ML estimates for possibly hypothetical materials (not calculations):

Sc2S3(001) on an Ag3AsS4(010) substrate by ML-r2SCAN+rVV10 with HSE06 band edges → band offset VBM(Sc2S3) − VBM(Ag3AsS4) 0.1 eV
Cu2CdGeTe4(001) on a CoAl2O4(100) substrate by ML-r2SCAN+rVV10 with HSE06 band edges → band offset VBM(Cu2CdGeTe4) − VBM(CoAl2O4) 2.2 eV
Pmn21 Cu2HgSiS4(010) on P21/c Sr2B2O5(001) by ML-r2SCAN+rVV10 with HSE06 band edges → band offset VBM(Cu2HgSiS4) − VBM(Sr2B2O5) 1.8 eV
rhombohedral Ga2O3(01-12) on a HfSe3(001) substrate by ML-r2SCAN+rVV10 with HSE06 band edges → band offset VBM(Ga2O3) − VBM(HfSe3) -1.8 eV
ScN(100) on a Ba2ZnSb2(010) substrate by ML-r2SCAN+rVV10 with HSE06 band edges → band offset VBM(ScN) − VBM(Ba2ZnSb2) -0.7 eV
La2O2Se(0001) on a BP(100) substrate by ML-r2SCAN+rVV10 with HSE06 band edges → band offset VBM(La2O2Se) − VBM(BP) -1.4 eV
Pm-3m KMgF3(110) on Fd-3m Bi2Sn2O7(110) by ML-r2SCAN+rVV10 with HSE06 band edges → band offset VBM(KMgF3) − VBM(Bi2Sn2O7) -3.4 eV
InAs(110) on a CsBr(110) substrate by ML-r2SCAN+rVV10 with HSE06 band edges → band offset VBM(InAs) − VBM(CsBr) 2.5 eV
SrMg2As2(10-11) on a Sr2Sn(101) substrate by ML-r2SCAN+rVV10 with HSE06 band edges → band offset VBM(SrMg2As2) − VBM(Sr2Sn) -1.1 eV
AgBr(100) on a CuInSe2(101) substrate by ML-r2SCAN+rVV10 with HSE06 band edges → band offset VBM(AgBr) − VBM(CuInSe2) -0.5 eV
MgPSe3(0001) on a tetragonal GeO2(100) substrate, coincidence cell 2 by ML-r2SCAN+rVV10 with HSE06 band edges → band offset VBM(MgPSe3) − VBM(GeO2) 2.9 eV
MgS(100) on a SrWO4(001) substrate by ML-r2SCAN+rVV10 with HSE06 band edges → band offset VBM(MgS) − VBM(SrWO4) 2.8 eV